# Properties predicted by machine learning for real and hypothetical materials (not calculations)

ML-HSE06 + SOC predicts that the In0.1875Al0.25Ga0.5625As/ZnS0.3125Se0.5Te0.1875 heterojunction, strained to Al0.125Ga0.875As (001) (remark: this method failed a lab check) has a VBO (In0.1875Al0.25Ga0.5625As relative to ZnS0.3125Se0.5Te0.1875) of 0.63 eV.
ML-HSE06 + SOC predicts that the InxGa1−xSb (x = 0.125)/In0.625Al0.3125Ga0.0625As heterojunction, strained to InP (001) (remark: this method failed a lab check) has a VBO (In0.125Ga0.875Sb relative to In0.625Al0.3125Ga0.0625As) of 1.06 eV.
ML-HSE06 + SOC gives the InP/ZnS heterojunction, strained to InP (110) (remark: this method failed a lab check) a VBO (InP relative to ZnS) of 0.54 eV.
ML-HSE06 + SOC gives In0.625Ga0.375As0.875P0.125/GaAs0.875Sb0.125 on InP(001) (remark: this method failed a lab check) a VBO (In0.625Ga0.375As0.875P0.125 relative to GaAs0.875Sb0.125) of -0.28 eV.
ML-HSE06 + SOC predicts that the AlAs1−xPx (x = 0.375)/AlAs1−xPx (x = 0.25) heterojunction, strained to Ge (110) (remark: this method failed a lab check) has a VBO (AlAs0.625P0.375 relative to AlAs0.75P0.25) of -0.04 eV.
ML-HSE06 + SOC gives the Ge1−xSnx (x = 0.0625)/Si1−xGex (x = 0.25) heterojunction, strained to Si0.75Ge0.25 (110) (remark: this method failed a lab check) a VBO (Ge0.9375Sn0.0625 relative to Si0.75Ge0.25) of 0.94 eV.
ML-HSE06 + SOC gives the GaP/HgxMg1−xS (x = 0.25) heterojunction, strained to AlAs (110) (remark: this method failed a lab check) a VBO (GaP relative to Hg0.25Mg0.75S) of 1.46 eV.
ML-HSE06 + SOC predicts that the Si1−xGex (x = 0.03125)/Si1−xGex (x = 0.65625) heterojunction, strained to Ge (110) (remark: this method failed a lab check) has a VBO (Si0.96875Ge0.03125 relative to Si0.34375Ge0.65625) of -0.32 eV.